## MgCr$_{2}$Pd$_{12}$O [R3m]
ML-DFT-r2SCAN results
estimated band gap: 0.00 eV

## TiPd$_{6}$Cu$_{5}$ [Cmmm]
ML-DFT-r2SCAN results
estimated band gap: 0.00 eV

## C$_{8}$H$_{14}$Cl$_{2}$O$_{9}$ [P2$_{1}$]
ML-r²SCAN+rVV10 results
estimated band gap: 4.51 eV

## Sc$_{3}$Sb$_{2}$Se [C2/m]
ML-DFT-r2SCAN results
estimated band gap: 0.00 eV

## Sn$_{4}$Ag$_{3}$Au$_{5}$ [Pm]
ML-DFT-r2SCAN results
estimated band gap: 0.00 eV

## Ce(HAsO$_{3}$)$_{2}$ [P-3m1]
ML-r²SCAN+rVV10 results
estimated band gap: 1.70 eV

## ordered Mg$_{1.5}$Cd$_{0.5}$Au [P-3m1]
ML-DFT-r2SCAN results
estimated band gap: 0.00 eV

## Sr4Sm3NpN8 [P21/c]
ML-DFT-r2SCAN results
remark: 4f levels left out
estimated band gap: 0.76 eV

## ScZn3 [Pmma]
ML-DFT-r2SCAN results
estimated band gap: 0.00 eV

## HfTi$_{2}$Ru [P4/mmm]
ML-DFT-r2SCAN results
estimated band gap: 0.00 eV

## Cr2PdS5 [Pm]
ML-r²SCAN+rVV10 results
estimated band gap: 0.00 eV

## Y$_{4}$CuGa$_{3}$ [Pmm2]
ML-DFT-r2SCAN results
estimated band gap: 0.00 eV

## Mg$_{2}$Ni$_{7}$P$_{4}$ [Pmn2$_{1}$]
ML-DFT-r2SCAN results
estimated band gap: 0.00 eV

## Zr$_{4}$In$_{2}$BN [P-3m1]
ML-DFT-PBEsol results
estimated band gap: 0.00 eV

## Li5TaMo5Se8 [P1]
ML-DFT-r2SCAN results
estimated band gap: 1.30 eV

## LuSiO [R-3m]
ML-DFT-r2SCAN results
estimated band gap: 0.79 eV